compound & method & density [g/cm³] \\
\hline
amorphous Sb14As13Te73 & an ML model of a learned potential & 5.88 \\
amorphous Al59Se25La16 oxide & an ML model of a learned potential & 3.88 \\
amorphous As24Ge26Se50 & an ML model of a learned potential & 4.32 \\
amorphous 45SrO-42SiO2-13MgO (mol%) & an ML model of a learned potential & 3.56 \\
amorphous Sb29Ge28Si24Te19 & an ML model of a learned potential & 5.06 \\
amorphous Ge30As12Sb7S40Se11 & an ML model of a learned potential & 3.74 \\
amorphous Ga38Sr32Si30 oxide & an ML model of a learned potential & 3.72 \\
amorphous Si0.48Mg0.22Ta0.21Al0.09O1.408N0.288 & an ML model of a learned potential & 3.96 \\
amorphous Sb53Ge6Te41 & an ML model of a learned potential & 6.04 \\
amorphous 40.9Al2O3-33Ta2O5-15.7SiO2-10.4SrO (mol%) & an ML model of a learned potential & 4.97 \\
amorphous 58.3SiO2-19Y2O3-22.6MgO (mol%) & an ML model of a learned potential & 3.47 \\
amorphous Sb21Si11S68 & an ML model of a learned potential & 2.99 \\
amorphous 93GeO2-7MgO (mol%) & an ML model of a learned potential & 3.18 \\
amorphous Sb18Se82 & an ML model of a learned potential & 4.69 \\
amorphous Sn22S78 & an ML model of a learned potential & 2.93 \\
amorphous 61.1SiO2-20.8Y2O3-18.1La2O3 (mol%) & an ML model of a learned potential & 4.42 \\